Properties predicted by machine learning for real and hypothetical materials (not calculations).

Tl2W2O7 (space group P21/c) was studied in ML-r²SCAN, where its ε(0) equals 27.
Sr3O2(SO4) (space group P-1) was studied in ML-PBEsol+U, where its ε(0) equals 11.
YSc2InGe4O14 (space group Cc) was studied in ML-r²SCAN, where its ε(0) equals 12.
SrCa2Zn6O9 (space group P21/c) was studied in ML-r²SCAN, where its ε(0) equals 13.